Estimated by a model fitted to DFT

{"formula": "monoclinic hafnium oxide", "sg": "P21/c", "case": "As_Hf-N_O pair", "xc": "estimated DFT-HSE06", "association energy (positive if bound) for (As_Hf–N_O)^{0} from As_Hf^{+1} + N_O^{-1} [eV]": 1.21}
{"formula": "silicon", "case": "Sc_Si-C_i pair", "xc": "surrogate DFT-HSE06", "remark": "shallow levels aren't counted", "transition level ε(0/-1) measured from the VBM [eV]": 0.78}
{"formula": "alpha-alumina", "sg": "R-3c", "case": "Se_O-Y_Al pair", "xc": "ML-predicted DFT-HSE06", "association energy (positive if bound) for Fermi level in the middle of the gap [eV]": 0.16}
{"formula": "aluminum nitride", "case": "Ge_Al-Ni_Al pair", "xc": "ML-DFT-HSE06", "association energy (positive if bound) for (Ge_Al–Ni_Al)^{-1} from Ge_Al^{+1} + Ni_Al^{-2} [eV]": 1.09}
{"formula": "baddeleyite (zirconia)", "case": "Fe_Zr-K_Zr pair", "xc": "ML-estimated DFT-HSE06", "association energy (positive if bound) for (Fe_Zr–K_Zr)^{-1} from Fe_Zr^{0} + K_Zr^{-1} [eV]": 1.08}
{"formula": "argutite (germanium dioxide)", "case": "As_Ge-Li_i pair", "xc": "ML-estimated DFT-HSE06", "remark": "shallow levels aren't counted", "transition level ε(+2/0) measured from the VBM [eV]": 3.03}
{"formula": "c-boron arsenide", "case": "Na_B-H_i pair", "xc": "ML-estimated DFT-HSE06", "remark": "shallow levels aren't counted", "transition level ε(0/-1) measured from the VBM [eV]": 0.6}
{"formula": "bulk 2H-molybdenum disulfide", "case": "diffusion of interstitial Pt, q = +2", "xc": "ML-DFT-r2SCAN", "migration barrier [eV]": 1.01}